To the reader: each result here is what a machine-learned model estimates the named functional would give, not a calculation or measurement. Some random noise has been added.

Estimated r2SCAN meta-GGA segregation energy per atom (most stable interface position minus a position inside the semiconductor) for one Nb atom in an interstitial position at the interface of SiGe(110) with an overlayer of Nb<sub>3</sub>Ge (remark: an idealized interface): about -2.38 eV.
Result for a vacancy whose nearest neighbours include one S and three In in diamond cubic Si (Fd-3m) (remark: all defects neutral), estimated HSE06 hybrid DFT level, total binding energy: 7.49 eV.
Estimated r2SCAN meta-GGA best-site segregation energy (interface minus semiconductor interior) for the HfRh/Si(100) interface with one Au atom in an interstitial position (remark: an idealized interface): about -2.4 eV.
With estimated HSE06 hybrid DFT, the E$_{bind}$ (neutral defects, isolated defects minus complex) for the $\mathrm{Zr_{i}}$–$\mathrm{Sc_{i}}$ center in 2H-MoS$_2$ is about 0.7 eV.
Result for interstitial vanadium bound to a vacancy whose nearest neighbours include three Bi in diamond-cubic Ge (Fd-3m), estimated HSE06 hybrid DFT level, interstitial detachment energy (cost of moving the added interstitial far from the cluster, all species neutral): about 1.51 eV.
Within estimated r2SCAN meta-GGA, the segregation energy (best interface site versus semiconductor bulk, negative values favour pile-up) for Pd<sub>3</sub>Pb on SiGe(100) with W at an interstitial site at the interface (remark: an idealized interface) comes to about -2.06 eV.
If estimated HSE06 hybrid DFT is used for P(O)-P(O) in wurtzite beryllium oxide (P63mc), the resulting pair binding energy (neutral defects, isolated defects minus complex) is 3.4 eV.
As for the (Ni_Ga–Te_As) defect complex in CuAu-type In0.5Ga0.5As (long-range-ordered alloy), the binding energy (neutral pair from neutral constituents, isolated defects minus complex) with estimated HSE06 hybrid DFT comes out at about 0.77 eV.
We consider the Li-Ta pair (Li(Si)–Ta(Si)) in diamond cubic silicon (Fd-3m), for which the estimated HSE06 hybrid DFT binding energy (positive if they attract) (between neutral defects) is 3.6 eV.
Evaluating the binding energy of the complex (neutral pair from neutral constituents, energy released on pairing) for the complex formed by a P atom occupying an As lattice site and a P atom occupying an As lattice site in B3 AlAs with estimated HSE06 hybrid DFT gives 0.5 eV.
If estimated HSE06 hybrid DFT is used for Ge on Si's site next to interstitial Ni in diamond cubic Si (Fd-3m), the resulting association energy (energy cost of separating the pair) for neutral defects is 0.28 eV.
The full dissociation energy (cost of separating the cluster into a vacancy and individual dopants, all neutral) obtained with estimated HSE06 hybrid DFT for a single Mg2InV defect in Ge (germanium) is 3.5 eV.
For substitutional Se at the interface that SiGe(110) forms with Au<sub>5</sub>Sn (remark: an idealized interface), the bulk-to-interface segregation energy at the estimated r2SCAN meta-GGA level of theory is -2.15 eV.
Estimated HSE06 hybrid DFT predicts the pairing energy (energy cost of separating the pair) for neutral defects for N_Ge-B_Ge in diamond-cubic Ge (Fd-3m) to be 0.5 eV.
Our estimated HSE06 hybrid DFT estimate of the association energy (neutral pair from neutral constituents, energy cost of separating the pair) for a substitutional Sr impurity paired with Au at an interstitial site in Ge is 2.25 eV.
With exchange and correlation described by estimated HSE06 hybrid DFT, the binding energy of the complex (neutral pair from neutral constituents, positive = bound) for a zinc interstitial defect adjacent to tin on a lattice site (Zn_i–Sn_Ge) in Ge (germanium) is 0.6 eV.
